Rough figures, taken from calculations and perturbed at random

zinc-blende InP, S on P's site next to Si on In's site | approximate HSE06 | fixed-charge binding energy for S_P(+1) + Si_In(+1) + e⁻ → S_P–Si_In(+1): -0.56 eV
monoclinic ZrO2, complex of an interstitial H atom and C at a site normally held by O at nearest-neighbour separation | approximate HSE06 (remark: C_O–H_i(+7) may not be converged; C_O(+6) may not be converged) | binding energy of the complex formed via C_O(+6) + H_i(+1) → C_O–H_i(+7): -0.45 eV
polar orthorhombic HfO2, nearest-neighbour pair of a single Si atom replacing Hf and the Y-on-Hf substitution | approximate HSE06 (remark: the host may rearrange around Si_Hf–Y_Hf(+2); the host may rearrange around Y_Hf(+1)) | binding energy at E_F = the host's own trapped hole's level: 0.44 eV
3C-SiC, B_Si-B_Si pair | approximate HSE06 | binding energy (positive if they attract) (Fermi level at the valence band's top): 1 eV
bulk hexagonal BN, Al_B-O_N pair | approximate HSE06 | binding energy of the complex formed via Al_B(-1) + O_N(0) → Al_B–O_N(-1): 3.21 eV
alpha-Al2O3, fluorine atom occupying an oxygen site next to a V_Al vacancy | approximate HSE06 (remark: v_Al can rearrange into a lower defect) | pair binding energy for a Fermi level at mid-gap: 1.7 eV
C (Fd-3m), nearest-neighbor pair of phosphorus in place of one carbon atom and phosphorus at a carbon site | approximate HSE06 (remark: P_C–P_C(-1) has rearranged away from the named sites; the host may rearrange around P_C–P_C(-1)) | energy lowering upon pairing, P_C(0) + P_C(0) + e⁻ → P_C–P_C(-1): 2.99 eV
HfZrO4 (Pc), La occupying one Zr site as a nearest neighbour of the Ta-on-Hf substitution, an ordered alloy | approximate HSE06 | binding energy (positive if they attract) (La_Zr(-1) + Ta_Hf(0) → La_Zr–Ta_Hf(-1)): 0.1 eV